compound, symmetry, system, method, remark, result
In2Pt3, No. 194, "neutral vacant platinum site, platinum chemical potential at its upper limit", ML-r2SCAN meta-GGA, -, E_f 1.17 eV
film of cubic NdSe(100) on enargite-type Cu3PSe4(110), -, -, ML-r²SCAN+rVV10 with HSE06 band edges, this method failed a lab check; 4f levels left out, φBn 0.34 eV
CuLu3O5, No. 193, -, ML-r2SCAN meta-GGA, -, estimated energy band gap 2.05 eV
InSbSe3, No. 11, -, ML-r²SCAN+rVV10, -, estimated energy band gap 0.40 eV
NbTiAgO5(001) surface, No. 14, -, ML-r2SCAN meta-GGA, -, ionization energy 6.57 eV
Ru15GaNb2Mn3(21-30) surface, No. 186, -, ML-RPBE, -, DFT-RPBE adsorption energy E_ads of H -0.59 eV
InAgK4P2, No. 12, -, ML-r²SCAN+rVV10, -, hole mass 2.20 mₑ
Na3ScCrV3O12, P-1, -, ML-r2SCAN meta-GGA, -, estimated energy band gap 2.12 eV